MnO6RhTa in P42nm, no. 102, 300 K
functional: ML-r²SCAN+U
isotopically pure lattice thermal conductivity: 15 W/(m K)

PdO2 (palladium(IV) oxide) in C2/c, no. 15
functional: ML-r2SCAN
mean lattice thermal conductivity with one isotope of each element at 300 K by the Boltzmann equation in r2SCAN: 75 W/(m K)

SrMnWO6 in P-1, at 300 K
functional: ML-r²SCAN+U
isotopically pure lattice thermal conductivity: 5 W/(m K)

Mo3Se8W in Cm, no. 8, 300 K
functional: ML-r²SCAN+rVV10
isotopically pure lattice thermal conductivity: 29 W/(m K)

C15H12Cl2O2 in P-1, no. 2, temperature: 300
functional: ML-r2SCAN
mean lattice thermal conductivity with one isotope of each element at 300 K by the Boltzmann equation in r2SCAN: 1.4 W/(m K)

CrGaMgO4 in Imma, no. 74
functional: ML-r2SCAN
mean lattice thermal conductivity with one isotope of each element at 300 K by the Boltzmann equation in r2SCAN: 37 W/(m K)

Mg4O22RhTa4V5 in P-3c1, no. 165
functional: ML-r2SCAN
mean lattice thermal conductivity with one isotope of each element at 300 K by the Boltzmann equation in r2SCAN: 7 W/(m K)

As2Mn2Se3Te in C2, no. 5
functional: ML-r²SCAN+rVV10
mean lattice thermal conductivity with one isotope of each element at 300 K by the Boltzmann equation in r2SCAN: 1.8 W/(m K)

CsMgSbTe3 in Cmc21, no. 36, 300 K
functional: ML-r²SCAN+rVV10
isotopically pure lattice thermal conductivity: 0.6 W/(m K)

O6TiV2 in Pmn21, no. 31, 300 K
functional: ML-r²SCAN+U
isotopically pure lattice thermal conductivity: 6 W/(m K)

Bi4Co3Cs2Rb2Se11 in P21, no. 4
functional: ML-r²SCAN+rVV10
mean lattice thermal conductivity with one isotope of each element at 300 K by the Boltzmann equation in r2SCAN: 0.4 W/(m K)

CaRbS4V in P21/m, no. 11, 300 K
functional: ML-r²SCAN+rVV10
isotopically pure lattice thermal conductivity: 0.7 W/(m K)

Sr6SeSF6 in R-3, at 300 K
functional: ML-r²SCAN+rVV10
isotopically pure lattice thermal conductivity: 4 W/(m K)

AsNSr2Zn in Cmc21, no. 36, 300 K
functional: ML-r²SCAN+rVV10
isotopically pure lattice thermal conductivity: 4 W/(m K)

F6HgRu in P-1, no. 2, 300 K
functional: ML-r2SCAN
isotopically pure lattice thermal conductivity: 1.6 W/(m K)

BiLuTeO6 in P312, at 300 K
functional: ML-r2SCAN
isotopically pure lattice thermal conductivity: 4 W/(m K)

IrO6Sr2Tl in P-1, no. 2, 300 K
functional: ML-r2SCAN
isotopically pure lattice thermal conductivity: 1.9 W/(m K)

Ca3CuIrO6 in C2/c, no. 15
functional: ML-r2SCAN
mean lattice thermal conductivity with one isotope of each element at 300 K by the Boltzmann equation in r2SCAN: 3.2 W/(m K)

TlBO2 (thallium(I) metaborate) in Pnma, no. 62, temperature: 300
functional: ML-r2SCAN
mean lattice thermal conductivity with one isotope of each element at 300 K by the Boltzmann equation in r2SCAN: 1.0 W/(m K)

AgBaLaOTe2 in Cmcm, no. 63, 300 K
functional: ML-r²SCAN+rVV10
isotopically pure lattice thermal conductivity: 1.8 W/(m K)

ClFeKO4U in P-1, no. 2, 300 K
functional: ML-r2SCAN
isotopically pure lattice thermal conductivity: 2.1 W/(m K)

Mn2TiO6 in C2/m, at 300 K
functional: ML-r2SCAN
isotopically pure lattice thermal conductivity: 20 W/(m K)

CaTeO4 in P2/c, at 300 K
functional: ML-r2SCAN
isotopically pure lattice thermal conductivity: 5 W/(m K)

GaI3Rb in P21/c, no. 14, 300 K
functional: ML-r2SCAN
isotopically pure lattice thermal conductivity: 0.24 W/(m K)